formula & symmetry & method & result \\
\hline
Ca$_{2}$KO$_{6}$Y & R3, No. 146 & ML-DFT-r2SCAN & effective mass of holes 8 m0 \\
F$\bar{4}$3m ZnSe (100) on top of F$\bar{4}$3m CdSe (110) & - & ML-r2SCAN+rVV10 with HSE06 band edges & VBM of ZnSe relative to CdSe 0.1 eV \\